Estimated by a model fitted to DFT

estimated HSE06 gives Hf on Mg's site next to N on O's site in MgO [Fm-3m] (remark: shallow levels aren't counted) a transition level above valence band (+1/0) of 5.98 eV.
ML-estimated HSE06 gives the nearest-neighbour pair of Ba occupying one Ga site and Zn substituting for Ga in beta-Ga2O3 (remark: shallow levels aren't counted) a -1/-2 thermodynamic level (from VBM) of 1.93 eV.
estimated HSE06 gives the nearest-neighbour pair of the Be-on-Si substitution and Cu at a site normally held by Si in α-quartz SiO2 (remark: shallow levels aren't counted) a (0/-1) level measured from the valence band maximum of 1.68 eV.
surrogate HSE06 predicts that F on C's site next to interstitial Be in 4H-SiC (remark: shallow levels aren't counted) has a (+3/+2) level measured from the valence band maximum of 1.18 eV.
ML-predicted HSE06 predicts that the 1NN complex of B at a site normally held by C with an extra Cu atom between lattice sites in diamond (remark: shallow levels aren't counted) has a 0/-1 level relative to the VBM of 4.76 eV.
ML-HSE06 gives a nearest-neighbor pair of a Mn atom at an interstitial site and Ta at a La site in hexagonal La2O3 (remark: shallow levels aren't counted) a thermodynamic charge transition level (+4/+3) from the valence band of 2.38 eV.
ML-predicted HSE06 gives interstitial Co next to interstitial Cu in bixbyite In2O3 (remark: shallow levels aren't counted) a transition level above valence band (+2/0) of 2.55 eV.
ML-estimated HSE06 gives a nearest-neighbor pair of S replacing an O atom and a Ga_Al substitution in θ-Al2O3 (remark: shallow levels aren't counted) a ε(+2/0) referenced to the valence band edge of 1.18 eV.
surrogate HSE06 gives the 1NN complex of substitutional Nb on the Ga site with the Fe-on-Ga substitution in zinc-blende GaAs (remark: shallow levels aren't counted) a +2/+1 charge-state transition energy above the VBM of 0.01 eV.
ML-HSE06 gives a complex of In at a Hf site and a Fe atom at an interstitial site in monoclinic HfO2 (remark: shallow levels aren't counted) a transition level above valence band (+3/+2) of 1.05 eV.
ML-predicted HSE06 gives the Nb_Si substitutional defect with Mn at an interstitial site as its nearest neighbour in SiGe, ordered as zinc blende (the real alloy is random) (remark: shallow levels aren't counted) a +2/+1 level, VBM-referenced of 0.12 eV.
ML-HSE06 gives the C_Si-Lu_Si pair in sinoite (Si2N2O) (remark: shallow levels aren't counted) a (-1/-3) level measured from the valence band maximum of 5.86 eV.
ML-HSE06 predicts that P on O's site next to Re on Ti's site in anatase TiO2 [I41/amd] (remark: shallow levels aren't counted) has a position of the +1/0 level above the VBM of 3.15 eV.
ML-predicted HSE06 gives the Se monovacancy directly beside the Sn-on-Zn substitution in zinc-blende ZnSe [F-43m] (remark: shallow levels aren't counted) a (0/-1) level measured from the valence band maximum of 2.37 eV.
estimated HSE06 predicts that P on the Al sublattice directly beside Fe on the Al sublattice in zinc-blende AlAs [F-43m] (remark: shallow levels aren't counted) has a E(0/-1) − E_VBM of 1.59 eV.
surrogate HSE06 predicts that As on O's site next to Sn on Zn's site in crystalline InGaZnO4, with Ga and Zn ordered in rows (remark: shallow levels aren't counted) has a ε(+2/+1) referenced to the valence band edge of 1.2 eV.
estimated HSE06 gives carbon on the nitrogen site next to magnesium at a silicon site in beta-Si3N4 (remark: shallow levels aren't counted) a -2/-3 level relative to the VBM of 3.81 eV.
estimated HSE06 gives Ta on Zr's site next to Ta on Zr's site in monoclinic ZrO2 (remark: shallow levels aren't counted) a +1/0 ionization level above the VBM of 4.52 eV.
ML-HSE06 gives Al on Zr's site next to Na on Si's site in zircon (ZrSiO4) (remark: shallow levels aren't counted) a transition level above valence band (+1/0) of 0.71 eV.
ML-predicted HSE06 gives a nearest-neighbor pair of a C_i interstitial and silicon substituting for aluminum in wurtzite AlN [P63mc] (remark: shallow levels aren't counted) a thermodynamic +2/+1 level above the valence band of 1.6 eV.
ML-estimated HSE06 predicts that a nearest-neighbor pair of Fe on the W site and substitutional Al on the W sublattice in 2H-WS2 [P63/mmc] (remark: shallow levels aren't counted) has a -2/-3 level relative to the VBM of 1.1 eV.
estimated HSE06 gives Ga on N's site next to Mg on B's site in h-BN [P63/mmc] (remark: shallow levels aren't counted) a thermodynamic -2/-3 level above the valence band of 5.35 eV.
ML-estimated HSE06 predicts that the V_Ge-Co_i complex in quartz-type GeO2 (remark: shallow levels aren't counted) has a (+1/0) level measured from the valence band maximum of 2.87 eV.
ML-HSE06 predicts that the first-neighbour pair formed by W occupying one Sc site and La on the Sc sublattice in bixbyite Sc2O3 (remark: shallow levels aren't counted) has a +1/0 level, VBM-referenced of 4.63 eV.
ML-estimated HSE06 predicts that Al on Hf's site next to La on Hf's site in hafnon (HfSiO4) (remark: shallow levels aren't counted) has a thermodynamic charge transition level (-1/-2) from the valence band of 1.33 eV.
ML-predicted HSE06 gives tin at a cadmium site next to a vacant cadmium site in zinc-blende CdTe (remark: shallow levels aren't counted) a location of ε(+2/0) above the valence band edge of 0.11 eV.
ML-predicted HSE06 gives a single Mo atom replacing In paired with the Al-on-In substitution at nearest-neighbour distance in zinc-blende InP (remark: shallow levels aren't counted) a E(+2/+1) − E_VBM of 0.49 eV.
ML-predicted HSE06 predicts that a complex of the Sn_Sr substitutional defect and the C-on-O substitution at nearest-neighbour separation in tetragonal SrTiO3 [I4/mcm] (remark: shallow levels aren't counted) has a transition level above valence band (+2/0) of 2.64 eV.
estimated HSE06 predicts that Al on W's site next to interstitial Fe in bulk 2H-WSe2 (remark: shallow levels aren't counted) has a ε(0/-1) above the valence band maximum of 0.21 eV.
surrogate HSE06 gives a nearest-neighbor pair of interstitial Ni and interstitial Fe in silicon (remark: shallow levels aren't counted) a E(+1/0) − E_VBM of 0.74 eV.
surrogate HSE06 gives B replacing a Zn atom next to Cu at a Zn site in wurtzite ZnO (remark: shallow levels aren't counted) an energy of the +1/0 transition above the valence band top of 2.25 eV.
ML-HSE06 predicts that the nearest-neighbour pair of a single Cu interstitial and a single F atom replacing S in bulk 2H-MoS2 (remark: shallow levels aren't counted) has a ε(+2/+1) − E_V of 0.1 eV.